Estimates, from a fitted model

For each compound: ML-estimated modulus of compression [gigapascals]; ML-estimated average volume per atom [Å^3]
EuPd4Al | 126 17.35
ScHS2 | 34.5 18.99
NaI0.75Br0.25 | 17.3 32.4
FCo | 105 11.43
NaRh2Si2 | 110 15.67
Li3AlCl6 | 27.3 19.60
Ta0.12Ti2.88AlC2 | 165 12.81
Ga4SiC4 | 155 12.40
Ni2Mo3O | 293 12.56
Fe8Cu5 | 132 12.16
LiB(GeO3)2 (space group C2/c) | 86 10.81
Rb4WO5 | 38.5 20.2
GdCo9C6 | 217 10.13
La0.97Gd0.03MnO3 | 129 12.08
K2LiSc0.99Zn0.01F6 | 46.2 13.64
Ba2ErMoO6 | 147 14.60
AuTa | 208 17.28
Li2Sn0.3Ti0.7Au2O4 | 88 12.48
GeTeO4 | 40.0 14.07
Al6Mg3Hg2F28 | 73 11.78
SmNi2Sn2 | 97 19.43
Ba2SnSe2S | 35.5 31.4
NiH2S0.96Se0.04O5 (space group C2/c) | 61 9.54
Ir0.95Cr0.05 | 349 14.10